Crystal  Symmetry  System  Functional  Migration barrier [eV]
Co3ZnGa3  Pnma  Co vacancy hopping, path: the easiest  ML-r2SCAN on a learned potential's paths  1.46
BaY2Ti3Cu2O11  P1  Ba vacancy hopping, ion charge: 2, path: the easiest  ML-HSE06 on a learned potential's paths  2.89
yttrium(III) sulfide (Y2S3)  Fddd  Y_i diffusion, ion charge: 3, path: the easiest  ML-r2SCAN on a learned potential's paths  2.20
SbAl3As4  P-43m  Al_i diffusion, ion charge: 3, path: the easiest  ML-HSE06 on a learned potential's paths  1.01
FeCoGe2  Cmmm  Fe vacancy hopping, path: the easiest  ML-r2SCAN on a learned potential's paths  1.56
Cu7Ni  Fm-3m  Cu migration by the interstitial mechanism, path: the easiest  ML-r2SCAN on a learned potential's paths  0.12
MgBe7Se8  F-43m  Be_i diffusion, ion charge: 2, path: the easiest  ML-HSE06 on a learned potential's paths  0.68
LaY3Se6  P21/m  La vacancy hopping, ion charge: 3, path: the easiest  ML-r2SCAN+rVV10 on a learned potential's paths  1.49